ML-r²SCAN+rVV10 and r²SCAN gives tetragonal GaAgZn2Te4 in I-42m a largest shear component of the piezoelectric strain tensor of 1.65 pC/N.

ML-DFT-r2SCAN gives tetragonal La3Ge6N11 in P4bm a largest shear component of the piezoelectric strain tensor of 7.3 pC/N.